Estimated by a model fitted to DFT

crystal; theory; remark; result
Fm-3m Pd(100) on P63/m Si3N4(10-10); ML-estimated r²SCAN+rVV10; this method failed a lab check: work of separation; work of separation (WoS) 2.7 J m-2
Pd2Si(0001) [P-62m]/TaB2(0001) [P6/mmm] stack; ML-estimated r²SCAN+rVV10; -; work of separation (WoS) 4.5 J m-2
Si2N2O(010)/NiAl(110) interface; ML-estimated r²SCAN+rVV10; this method failed its lab check; interfacial cleavage energy 2 J m-2
Sn(101) [I41/amd]/YH2(110) [Fm-3m] stack; ML-estimated r²SCAN+rVV10; -; work of separation (WoS) 1.5 J m-2
Sc(0001) on W5Si3(101) (W5Si3 structure); ML-estimated r²SCAN+rVV10; this method has passed no lab check, and failed one on pairs that react; interfacial cleavage energy 4.1 J m-2
Ti(0001) on Li3PO4(010) (lithiophosphate structure); ML-estimated r²SCAN+rVV10; this method failed a lab check: a work of adhesion's change between two substrates; interfacial cleavage energy 1 J m-2
ScB2(10-11) [P6/mmm]/Pd13Te3(111) [Fd-3m] stack; ML-estimated r²SCAN+rVV10; -; work of separation (WoS) 3.6 J m-2
W(111) [Im-3m]/YSi2(10-11) [P6/mmm] stack; ML-estimated r²SCAN+rVV10; -; work of separation (WoS) 3.9 J m-2
Pm-3m TiIr3(110) on F-43m GaAs(110); ML-estimated r²SCAN+rVV10; this method failed a lab check: work of separation; work of separation (WoS) 3.3 J m-2
Zr5Ge3(10-10) [P63/mcm]/BaSnO3(110) [Pm-3m] stack; ML-estimated r²SCAN+rVV10; this method failed a lab check: work of separation; work of separation (WoS) 3.5 J m-2
Pm-3m PrHg(110) on Cmc21 MoP2(021); ML-estimated r²SCAN+rVV10; -; work of separation (WoS) 2.3 J m-2
Fm-3m Co(110) on Pnma CaH2(100); ML-estimated r²SCAN+rVV10; this method failed a lab check: work of separation; work of separation (WoS) 2.3 J m-2
AlInP2(112) [P-4m2] [zincblende (110)]/AlGaN2(100) [Pmc21] [wurtzite (11-20)] stack; ML-estimated r²SCAN+rVV10; -; work of separation (WoS) 1.4 J m-2
Ge2As2Te5(0001) [P-3m1]/Mg2NF(101) [I41/amd] stack; ML-estimated r²SCAN+rVV10; -; work of separation (WoS) 0.4 J m-2
graphite-structured C(0001)/Pb(001) interface; ML-estimated r²SCAN+rVV10; this method failed its lab check; interfacial cleavage energy 0.3 J m-2
Mo(110) [Im-3m]/NbTe2(20-1) [C2/m] stack; ML-estimated r²SCAN+rVV10; -; work of separation (WoS) 2 J m-2
Ti(10-10) [P63/mmc]/LuIr2(111) [Fd-3m] stack; ML-estimated r²SCAN+rVV10; -; work of separation (WoS) 5.7 J m-2
YCo5(10-10) [P6/mmm]/TiAl(101) [P4/mmm] stack; ML-estimated r²SCAN+rVV10; -; work of separation (WoS) 4.6 J m-2
TaN(11-20) [P-6m2]/ZnSe(110) [F-43m] stack; ML-estimated r²SCAN+rVV10; this method failed a lab check: work of separation; work of separation (WoS) 1.5 J m-2
ScRh3(111) [Pm-3m]/TlBiTe2(0001) [R-3m] stack; ML-estimated r²SCAN+rVV10; this method failed a lab check: work of separation; work of separation (WoS) 1 J m-2
ZrSiSe(001) [P4/nmm]/GaSb(110) [F-43m] stack; ML-estimated r²SCAN+rVV10; this method failed a lab check: work of separation; work of separation (WoS) 0.2 J m-2
HgCdTe2(100) [P-4m2] [zincblende (110)]/InNbO4(110) [P2/c] stack; ML-estimated r²SCAN+rVV10; -; work of separation (WoS) 0.6 J m-2
Ti5Si3(10-10) [P63/mcm]/Ta2Se(001) [P4/nmm] stack; ML-estimated r²SCAN+rVV10; -; work of separation (WoS) 2 J m-2
Ta(110) [Im-3m]/NbN(10-11) [P-6m2] stack; ML-estimated r²SCAN+rVV10; -; work of separation (WoS) 4.6 J m-2
SrGeTeO6(11-22) [P312]/Mg2Si(111) [Fm-3m] stack; ML-estimated r²SCAN+rVV10; -; work of separation (WoS) 2 J m-2
Sb2Te(0001) [P-3m1]/Ti2AlN(0001) [P63/mmc] stack; ML-estimated r²SCAN+rVV10; -; work of separation (WoS) 2.6 J m-2
LaSn3(110) [Pm-3m]/PtSb(10-11) [P63/mmc] stack; ML-estimated r²SCAN+rVV10; -; work of separation (WoS) 2.1 J m-2
Ca-terminated CaSnO3(010)/Be(0001) interface; ML-estimated r²SCAN+rVV10; this method failed a lab check: a work of adhesion's change between two substrates; interfacial cleavage energy 1.5 J m-2
Ge(110) [Fd-3m]/InGaP2(112) [P-4m2] [zincblende (110)] stack; ML-estimated r²SCAN+rVV10; -; work of separation (WoS) 2.1 J m-2
AlSb(111)B [F-43m]/BaF2(111) [Fm-3m] stack; ML-estimated r²SCAN+rVV10; -; work of separation (WoS) 0.6 J m-2
I41/amd TbVO4(100) on I-42d CuGaSe2(110); ML-estimated r²SCAN+rVV10; -; work of separation (WoS) 0.6 J m-2
CaMg2Sb2(0001) [P-3m1]/TlBr(110) [Pm-3m] stack; ML-estimated r²SCAN+rVV10; -; work of separation (WoS) 0.6 J m-2